Rough figures, taken from calculations and perturbed at random.

For the valence band discontinuity ΔEv (positive if higher in Cd0.0625Mg0.9375Se0.9375Te0.0625) for a Cd0.0625Mg0.9375Se0.9375Te0.0625/InP heterostructure grown on InP(110), the approximate HSE06 + SOC value is about -1.0 eV.
The change in electron Schottky barrier height for the B-for-Si substitution at plane 3, site 1 (4-fold coordinated by Si) in a-Ti0.50Si0.50-on-Si contact sample 13, according to approximate HSE06 + SOC, is about 0.4 eV.
The approximate r²SCAN+rVV10 functional places the W_sep for R-3m CdCl2(0001) covered by Cmcm Hf3AlN(001) (remark: this method failed a lab check: work of separation) at 1.27 J m-2.
For Ca on Al's site next to a vacancy of O in alpha-Al2O3 (R-3c), we find the approximate r²SCAN lowest total energy found for defects 3.43 Å apart minus that of the nearest pair in the +1 charge state to be about 1.69 eV.
Entry for Bi substituting for Ge or Si at the Si/Si0.75Ge0.25(001) interface (1.66×10¹⁴ per cm²) (remark: the alloy is an ordered stand-in): approximate HSE06 E_seg (relative to bulk Si0.75Ge0.25) = about 0.01 eV.
The valence band discontinuity ΔEv (positive if higher in In0.1875Ga0.8125As) obtained with approximate HSE06 + SOC for an In0.1875Ga0.8125As/GaAs0.8125Sb0.1875 heterostructure grown on GaAs(001) is -0.2 eV.
For Ge migration by the interstitial mechanism in ZrO2 (P21/c, monoclinic, charge +4), we find the approximate HSE06 ΔEm for migration in the (1 0 0) plane to be 2.7 eV.
If you need the relative energy E_rel on a lattice site in the 1st atomic plane of Si (main interface site taken as zero) for Tl substituting for Ge or Si at the Ge/Si(111) heterointerface (1.95×10¹⁴ per cm²), approximate r²SCAN gives about 0.19 eV.
The entry for a Pbam Pb3O4(100)/F-43m SiGe(110) heterostructure records the approximate r²SCAN+rVV10 with HSE06 band edges conduction band discontinuity ΔEc (positive if higher in Pb3O4) as -0.97 eV.
Estimated conduction band discontinuity ΔEc (positive if higher in Mo0.75W0.25S2) for the 2D heterostructure Mo0.75W0.25S2/WSe2 (approximate r²SCAN+rVV10 with HSE06 band edges): -0.5 eV.
According to approximate HSE06, the pairing energy (neutral defects, isolated defects minus complex) for a carbon–carbon defect pair (C_Si–C_i) in diamond cubic elemental silicon equals about 0.91 eV.
Approximate r²SCAN+rVV10 with HSE06 band edges valence band discontinuity ΔEv (positive if higher in Bi2Se3) for BiOBr on Bi2Se3 (remark: this method failed a lab check: barrier for holes): about 1.35 eV.
For the conduction band discontinuity ΔEc (positive if higher in SiGe) of a F-43m SiGe(110)/P21/c Pb2O3(100) heterostructure, approximate r²SCAN+rVV10 with HSE06 band edges yields 0.5 eV.
Evaluating the E_seg (relative to bulk GaAs) for H as an interstitial at the interface of GaAs on Ge(001) (1.55×10¹⁴ per cm²) (remark: another sort of site lies lower) with approximate r²SCAN gives about -0.36 eV.
The approximate PBE0 trap level Et − Ev (0/-2) for an aluminum–lanthanum defect pair (Al_Zr–La_Zr) in hafnium zirconate (No. 7, an ordered alloy) (remark: the host may rearrange around Al_Zr–La_Zr(0)) is 2.2 eV.
In this work, the conduction band discontinuity ΔEc (positive if higher in Al0.875Ga0.125Sb) for an AlSb/Al0.875Ga0.125Sb heterostructure grown on GaSb(001) at the approximate HSE06 + SOC level is 0.42 eV.
Using approximate r²SCAN, we find that the highest transition state energy for dopant hopping for Vac_Se-mediated N_Se diffusion in tungsten(IV) selenide (No. 194, bulk 2H, +1 charge state) is 3.17 eV.
